The following values are all machine-learning estimates of the named functional's results, rather than calculations or measurements. Some random noise has been added.

The ML-estimated r2SCAN result for the separation energy per unit area (after relaxation, impurity kept on the side that minimizes the energy) of CuPd (110) on La$_{2}$SiO$_{5}$ ($\bar{1}$01) with 12.4 atoms/nm² of H between them (remark: not checked against measurements) is 0.5 J/m².
For the interface between Ir (111) and OsB$_{2}$ (210) containing 8.8e14 atoms/cm² of F (remark: not checked against measurements), ML-estimated r2SCAN gives the work of separation as about 0.68 J/m².
When a film of Ca (111) on N-ended Ta$_{2}$N (11$\bar{2}$1) with 9.8e14 atoms/cm² of F at the interface (remark: not checked against measurements) is treated with ML-estimated r2SCAN, the work of separation (relaxed, with the impurity staying on whichever surface gives the lower energy) is 1.5 J/m².
Estimated relaxed separation work (lower of the values for leaving the impurity on the film or on the substrate) for Mo (110)/NbB (111) with 12.6 F atoms per square nanometre between film and substrate (remark: not checked against measurements) (ML-estimated r2SCAN): about 1.1 J/m².
If ML-estimated r2SCAN is used for MoB (112) covered first with N impurities at 5.2e14 cm⁻² and then with Ag (111) (remark: not checked against measurements), the resulting work of separation (relaxed separated slabs minus the joined interface, per unit area, with the impurity on its preferred side) is 0.95 J/m².
